Machine-learning estimates, not calculations

When As on Ga's site next to interstitial Fe in zinc-blende GaAs is calculated with ML-estimated HSE06 (remark: shallow levels aren't counted), the charge transition level (+1/0) below the conduction band minimum is 0.64 eV. When Ba at a site normally held by Ti paired with substitutional Mo on the Ti site at nearest-neighbour distance in anatase TiO2 is calculated with ML-HSE06, the binding energy of the 0 complex is 0.45 eV. We ran surrogate HSE06 on the P-on-Mg substitution next to C on the O sublattice in rock-salt MgO (remark: shallow levels aren't counted) and found that its +5/+3 thermodynamic level (from VBM) is 1.25 eV. When La on the Hf sublattice immediately neighbouring Te substituting for O in monoclinic HfO2 is calculated with ML-estimated HSE06 (remark: shallow levels aren't counted), the energy of the +3/+1 transition above the valence band top is 1.53 eV. We ran ML-r2SCAN on interstitially diffusing W, q = +2 in zinc-blende GaP and found that its migration enthalpy is 1.19 eV. When the nearest-neighbour configuration of Mo occupying one Si site and the Sn-on-Si substitution in zircon, ZrSiO4 is calculated with ML-estimated HSE06, the energy gain upon Mo_Si(+1) + Sn_Si(0) → Mo_Si–Sn_Si(+1) is 0.04 eV. When a complex of an I_O substitution and a missing O atom in α-quartz SiO2 (P3221) is calculated with ML-estimated HSE06 (remark: shallow levels aren't counted), the E_C − ε(0/-1) is 0.6 eV. When a nearest-neighbor pair of a C interstitial and a missing O atom in theta-Al2O3 is calculated with ML-estimated HSE06, the binding energy (positive if they attract) (v_O(+2) + C_i(+2) → v_O–C_i(+4)) is -1.45 eV. We ran ML-estimated HSE06 on Ta on Cu's site next to Y on Cu's site in cuprite Cu2O and found that its binding energy, neutral complex from neutral partners is 0.07 eV. We ran ML-predicted r2SCAN on vacancy-assisted S on Te sites (with V_Te) with charge +2 in CdTe (zinc-blende) and found that its activation energy for migration is 1.38 eV. We ran ML-HSE06 on an arsenic atom occupying a carbon site next to boron on the silicon site in 4H-SiC and found that its binding energy (positive if they attract) (between neutral defects) is 4.42 eV. When a complex of gallium in place of one zinc atom and a Mn_i interstitial in wurtzite ZnO is calculated with ML-HSE06 (remark: shallow levels aren't counted), the +4/+3 charge-state transition energy above the VBM is 0.18 eV. When Se on S's site next to interstitial Ni in zinc-blende ZnS (F-43m) is calculated with surrogate HSE06, the binding energy (positive if they attract) (Fermi level at mid-gap) is 0.14 eV. We ran ML-predicted HSE06 on a substitutional vanadium dopant neighboring a vanadium interstitial defect in cubic carbon (Fd-3m) (remark: shallow levels aren't counted) and found that its ε(+/2+) − Ev is 1.22 eV. We ran estimated HSE06 on substitutional Sc on the Al sublattice next to Sr replacing an Al atom in wurtzite AlN (remark: shallow levels aren't counted) and found that its (+2/+1) level measured from the valence band maximum is 0.01 eV. When the O_i defect and a single Ag atom replacing Zr side by side in monoclinic ZrO2 (P21/c) is calculated with ML-estimated HSE06 (remark: shallow levels aren't counted), the -1/-2 thermodynamic level below the CBM is 3.14 eV.